Neural-network predictions for known or invented materials (not calculations):

AuPtHf$_6$ [Pm$\bar{3}$, no. 200] by ML-r²SCAN → ρλ 13.8 ×10⁻¹⁶ Ω m²
MnSrN$_2$ [Pnma, no. 62] by ML-r²SCAN → logarithmic volume derivative of the magnetic moment 1.14
ordered MgIn$_{0.5}$Ga$_{2.5}$ [Pbam, no. 55] by ML-r²SCAN → imaginary part of the interband dielectric function at 5 eV 1.54
MgHg$_2$O$_3$ (0 1 0) surface [C2/c, no. 15] by ML-r²SCAN → E$_{SS}$ − E$_V$ (filled surface states) 0.258 eV
Sc$_2$RaSb$_2$O [P4/mmm, no. 123] by ML-r2SCAN+rVV10 → characteristic Debye temperature Θ 281 K
Sr$_3$Te$_2$Se [P$\bar{3}$m1, no. 164] by ML-r2SCAN+rVV10 and r2SCAN → electron polaron effective mass 0.50 mₑ
GaNiMg$_2$ [I$\bar{4}$2m, no. 121] by ML-r²SCAN → R(633 nm) 61.6 %
Co$_6$OsDy$_2$ [Pbam, no. 55] by ML-r²SCAN → imaginary part of the interband dielectric function at 2 eV 26.1
WNbO$_4$F$_2$ [P4/mmm, no. 123] by ML-r²SCAN → Young's modulus 213 GPa
BaInGa6Cu22Au3 [P-3m1] by ML-r²SCAN → average imaginary part of the interband relative permittivity (800–2500 nm) 53.6
Ru$_5$FeZn$_3$V$_4$Sc$_8$ [C2, no. 5] by ML-r²SCAN → largest magnetic moment from the spin density integrated over an atomic sphere 1.97 μ_B
In3Sn5 [Cmmm] by ML-r²SCAN → imaginary part of the interband dielectric function at 3 eV 6.67
Eu6Ca5 [Immm] by ML-r²SCAN → largest site-resolved magnetic moment 6.9 μ_B
Ba4CaMg5 [P4/mmm] by ML-r²SCAN → Poisson's ratio 0.240
Br$_3$Ca$_5$ [Cmmm, no. 65] by ML-r²SCAN → imaginary part of the interband dielectric function at 3 eV 2.08
La$_2$GeTe$_4$ [Cc, no. 9] by ML-r2SCAN+rVV10 → formation energy E$_f$ calculated with spin–orbit coupling (SOC) -1.31 eV/atom
Sn$_2$AlCoLa$_2$ [P3m1, no. 156] by ML-r²SCAN → imaginary part of the interband dielectric function at 0.5 eV 17.8
YZn(100)/Cu$_2$ZnSiS$_4$(010) by ML-r2SCAN+rVV10 → shortest interfacial contact distance 2.54 Å
P4/nmm BaHI(001) on Fd-3m Si(100) by ML-r2SCAN+rVV10 → interfacial dipole energy -0.61 eV
Co2NiInGe2 [Cmmm] by ML-PBEsol → net spin moment 0.000 μB per atom
RaGeTe2 [P21/c] by ML-r2SCAN+rVV10 shifted to the HSE06 gap → birefringence in the long-wavelength limit 0.258
Fe$_2$Ag$_6$Pt [P$\bar{6}$2m, no. 189] by ML-r²SCAN → absorptive part ε$_2$ of the complex permittivity for 633 nm light 14.4
MoS$_4$O$_9$ [P1, no. 1] by ML-HSE06 → electronic polarizability α$_e$ 21.7 Å³ per formula unit
Pt$_3$FeCa$_2$Sb$_4$ [P$\bar{4}$m2, no. 115] by ML-r²SCAN → imaginary part of the interband dielectric function at 1 eV 26.1
Na$_3$Cu$_5$P$_3$WO$_{18}$ [P$\bar{1}$, no. 2] by ML-r2SCAN+U → energy width of the spin-wave spectrum 44 meV
Rh$_2$MgY [P4/mmm, no. 123] by ML-r²SCAN → average imaginary part of the interband relative permittivity (800–2500 nm) 27.1
a-La$_{16.7}$Ti$_{8.5}$Zr$_{6.3}$Sc$_{5.6}$O$_{63}$ by ML-r2SCAN+rVV10 (remark: a learned potential made the glass) → mean bond length 2.275 Å
N$_5$Pd [Cmmm, no. 65] by ML-r²SCAN → R(633 nm) 33.8 %
IrCs$_3$F$_6$ [C2/m, no. 12] by ML-r2SCAN+U and HSE06 → n$_{max}$ − n$_{min}$ 0.012
FeZnAc [P4/nmm, no. 129] by ML-r²SCAN → magnitude of the spin polarisation of the Fermi-level density of states 0.6 %
Zr2Sc12Cu3Sn2Pd10 [P2/c] by ML-r²SCAN → Young's modulus 97 GPa
Er₂FeCr₂ [#71] by ML-r²SCAN → DOS at E$_F$ 0.69 per eV per atom